According to ML-hybrid DFT (HSE06), Cs2Po(NO3)6 (P21/c) has a predicted least direct gap with spin-orbit coupling of 4.36 eV.

According to ML-hybrid DFT (HSE06), RbAgYCl5 (C2/c) has a predicted least direct gap with spin-orbit coupling of 4.89 eV.

According to ML-hybrid DFT (HSE06), Rb7NaGe2O8 (R3c) has a predicted least direct gap with spin-orbit coupling of 4.25 eV.

At the ML-hybrid DFT (HSE06) level, ZnSbCl7 (Fddd) shows a predicted least direct gap with spin-orbit coupling of 2.85 eV.